Surrogate-model predictions

| compound | functional | remark | work of separation (WoS) [J/m²] |
|---|---|---|---|
| rhombohedral Ti$_{5}$Al$_{2}$C$_{3}$ (0001)/L12 NbIr$_{3}$ (100) stack | ML-r2SCAN+rVV10 | - | 6.24 |
| hexagonal SrAg$_{5}$ (0001)/tetragonal bismuth oxyselenide (112) stack | ML-r2SCAN+rVV10 | this method failed a lab check: work of separation | 1.41 |
| rhombohedral calcium carbonate (21$\bar{3}$4)/TiSi2-type RuAl$_{2}$ (001) stack | ML-r2SCAN+rVV10 | - | 0.71 |
| rhombohedral KPrO$_{2}$ (0001)/cubic cesium hexafluorogermanate (110) stack | ML-r2SCAN+rVV10 | - | 0.35 |
| α-SeO$_{2}$ (100)/tetragonal lutetium phosphate (110) stack | ML-r2SCAN+rVV10 | - | 0.63 |
| tetragonal AlGaAs$_{2}$ (112) [zincblende (110)]/orthorhombic AlInN$_{2}$ (100) [wurtzite (11-20)] stack | ML-r2SCAN+rVV10 | - | 1.5 |
| cubic yttrium nitride (100)/orthorhombic Ca$_{3}$VN$_{3}$ (100) stack | ML-r2SCAN+rVV10 | - | 0.43 |
| P63/mmc Zr2InN(0001) on P-62m CaAgAs(10-10) | ML-r2SCAN+rVV10 | this method failed a lab check: work of separation | 2.87 |
| fcc platinum (110)/cubic cadmium telluride (110) stack | ML-r2SCAN+rVV10 | this method failed a lab check: work of separation | 2.04 |
| orthorhombic YGe (010)/MAX-phase Ti$_{2}$AlN (10$\bar{1}$0) stack | ML-r2SCAN+rVV10 | - | 1.58 |
| tetragonal tungsten disilicide (001)/hexagonal tungsten carbide (10$\bar{1}$0) stack | ML-r2SCAN+rVV10 | - | 3.56 |
| orthorhombic copper monotelluride (001)/cubic TiIr$_{3}$ (111) stack | ML-r2SCAN+rVV10 | - | 1.71 |